Output of a DFT surrogate for possibly hypothetical materials (not simulated directly).

Rh5Sb5Ta4 (space group I-4) was studied in ML-r2SCAN, where its effective mass of conduction electrons within the a–b plane equals 1.05 mₑ.

Within ML-r2SCAN+rVV10, Cl4LiNa3 (space group I41/a) is found to have an effective mass of conduction electrons within the a–b plane of 0.42 mₑ.

AgBr6TeTl (space group P312) was studied in ML-r2SCAN+rVV10, where its effective mass of conduction electrons within the a–b plane equals 1.14 mₑ.

Within ML-r2SCAN+U, Cl5Rb2SU (space group I4mm) is found to have an effective mass of conduction electrons within the a–b plane of 8.7 mₑ.

Within ML-r2SCAN, Rb2Cr2HAsO10 (space group P3221) is found to have an effective mass of conduction electrons within the a–b plane of 10.2 mₑ.

Within ML-r2SCAN+rVV10, AsNSr3 (space group P63/mmc) is found to have an effective mass of conduction electrons within the a–b plane of 0.254 mₑ.

S4TeTl2 (space group I4/m) was studied in ML-r2SCAN+rVV10, where its effective mass of conduction electrons within the a–b plane equals 0.48 mₑ.

Within ML-r2SCAN+rVV10, Br6EuLi3 (space group R3) is found to have an effective mass of conduction electrons within the a–b plane of 7.3 mₑ.

Within ML-r2SCAN, Cs2Fr9H15Ni3Tl2 (space group P4/mbm) is found to have an effective mass of conduction electrons within the a–b plane of 0.78 mₑ.

AmCs3O8P2 (space group P-3m1) was studied in ML-r2SCAN, where its effective mass of conduction electrons within the a–b plane equals 15.5 mₑ.

CdNa2Se2 (space group I4/mmm) was studied in ML-r2SCAN+rVV10, where its effective mass of conduction electrons within the a–b plane equals 0.247 mₑ.

BiIn4LiS8 (space group R3m) was studied in ML-r2SCAN, where its effective mass of conduction electrons within the a–b plane equals 0.225 mₑ.

chalcopyrite Sb2SiZn was studied in ML-r2SCAN, where its effective mass of conduction electrons within the a–b plane equals 0.263 mₑ.

O6RhSmTe (space group P-31c) was studied in ML-r2SCAN, where its effective mass of conduction electrons within the a–b plane equals 3.3 mₑ.

Within ML-r2SCAN+U, Fe3HfO24P6Sn2 (space group R3) is found to have an effective mass of conduction electrons within the a–b plane of 23.0 mₑ.

Within ML-r2SCAN, Al12MgO19 (space group P63mc) is found to have an effective mass of conduction electrons within the a–b plane of 0.42 mₑ.

Within ML-r2SCAN+rVV10, Cl8Ga2InTa (space group P-3) is found to have an effective mass of conduction electrons within the a–b plane of 2.89 mₑ.

H3NO6Ra2 (space group P-62m) was studied in ML-r2SCAN, where its effective mass of conduction electrons within the a–b plane equals 5.2 mₑ.

CsF12K3Se2 (space group P-4m2) was studied in ML-r2SCAN+U, where its effective mass of conduction electrons within the a–b plane equals 2.86 mₑ.

Within ML-r2SCAN+U, O4RuTi (space group I-4m2) is found to have an effective mass of conduction electrons within the a–b plane of 0.71 mₑ.

S2SeSr (space group P-421m) was studied in ML-r2SCAN+rVV10, where its effective mass of conduction electrons within the a–b plane equals 0.54 mₑ.

Within ML-r2SCAN, BiO6SbSi (space group P42nm) is found to have an effective mass of conduction electrons within the a–b plane of 0.80 mₑ.

Within ML-r2SCAN+rVV10, BeK2PbS4 (space group I-4) is found to have an effective mass of conduction electrons within the a–b plane of 0.77 mₑ.

ErKO2 (space group R-3m) was studied in ML-r2SCAN, where its effective mass of conduction electrons within the a–b plane equals 0.62 mₑ.

MgO3Pd (space group R-3) was studied in ML-r2SCAN, where its effective mass of conduction electrons within the a–b plane equals 3.1 mₑ.

CdCl6CuK2 (space group I4/mmm) was studied in ML-r2SCAN+rVV10, where its effective mass of conduction electrons within the a–b plane equals 3.7 mₑ.

AsH4InCl4 (space group I41/a) was studied in ML-r2SCAN+rVV10, where its effective mass of conduction electrons within the a–b plane equals 0.84 mₑ.

Within ML-r2SCAN+rVV10, KLiIrBr6 (space group P312) is found to have an effective mass of conduction electrons within the a–b plane of 7.9 mₑ.

Within ML-r2SCAN+rVV10, AsCa2PRb2 (space group P4mm) is found to have an effective mass of conduction electrons within the a–b plane of 0.277 mₑ.

Mg2LuNbO6 (space group R3) was studied in ML-r2SCAN, where its effective mass of conduction electrons within the a–b plane equals 4.7 mₑ.

Within ML-r2SCAN, Cl2GdO2Y (space group P4mm) is found to have an effective mass of conduction electrons within the a–b plane of 12.7 mₑ.

SeTeZn2 (space group R3m) was studied in ML-r2SCAN+rVV10, where its effective mass of conduction electrons within the a–b plane equals 0.134 mₑ.